A fitted model's guesses for known or invented materials (not first-principles results).

| Crystal | Space group | Theory | Mean electron effective mass [electron masses] |
|---|---|---|---|
| Sr3WN4 | Pmn21 | ML-r2SCAN+rVV10 | 0.93 |
| Ba10Li2Pa2Zn3O19 | P21/c | ML-r2SCAN | 5.4 |
| MgTiF6 | R-3 | ML-r2SCAN+rVV10 | 26.4 |
| Cd2Zn2Ta2O9 | P-3c1 | ML-r2SCAN | 0.43 |